Machine-learning estimates, not calculations

Within surrogate HSE06, Au at a site normally held by Si adjacent to the Zn_Si substitutional defect in diamond cubic Si is found to have a binding energy associated with Au_Si(0) + Zn_Si(-2) → Au_Si–Zn_Si(-2) of 1.12 eV.
Si on O's site next to interstitial Mn in quartz-type GeO2 was studied in ML-HSE06, where its binding energy with pair and constituents neutral equals 3.04 eV.